crystal; functional; remark; work of separation [J/m²]
Na(110) coating on MoB2(10−14) (rhombohedral MoB2 structure); ML-r²SCAN+rVV10; this method failed a lab check; 1.60
Ag(001) coating on Ti-terminated TiB2(0001) (aluminium diboride structure); ML-r²SCAN+rVV10; this method failed a lab check; 3.33
Os(0001) on MoO2(100) (tugarinovite structure); ML-r²SCAN+rVV10; this method failed a lab check; 2.11
Au(111) coating on BiOCl(001) (matlockite structure); ML-r²SCAN+rVV10; this method failed a lab check; 0.39
CuZn(110) coating on Al-terminated LiAlO2(101) (γ-LiAlO2 structure); ML-r²SCAN+rVV10; this method failed a lab check; 1.24
Cu(001) coating on Sr-terminated SrMoO3(001) (cubic perovskite structure); ML-r²SCAN+rVV10; this method failed a lab check; 1.20
Hf(0001) coating on LiYF4(112) (scheelite structure); ML-r²SCAN+rVV10; this method failed a lab check; 0.92
Re(0001) coating on Ti2N(111) (anti-rutile structure); ML-r²SCAN+rVV10; this method failed a lab check; 3.87
TiAl(101) coating on TeO2(100) (paratellurite structure); ML-r²SCAN+rVV10; this method failed a lab check; 4.61
Cd(0001) coating on Sc-terminated ScB2(11−21) (aluminium diboride structure); ML-r²SCAN+rVV10; this method failed a lab check; 1.63
Nb(110) coating on Nb-terminated Nb2AlC(0001) (211 MAX structure); ML-r²SCAN+rVV10; this method failed a lab check; 4.96
Ti(0001) coating on C-terminated WC(0001) (tungsten carbide structure); ML-r²SCAN+rVV10; this method failed a lab check; 6.59
W(110) coating on ReB2(11−20) (rhenium diboride structure); ML-r²SCAN+rVV10; this method failed a lab check; 5.91
Zn(0001) coating on Sn-terminated CaSnO3(010) (orthorhombic perovskite structure); ML-r²SCAN+rVV10; this method failed a lab check; 1.08
Ni(111) coating on Ta2O5(100) (B-type pentoxide structure); ML-r²SCAN+rVV10; this method failed a lab check; 1.23
Ca(001) coating on VC(110) (rock salt structure); ML-r²SCAN+rVV10; this method failed a lab check; 2.79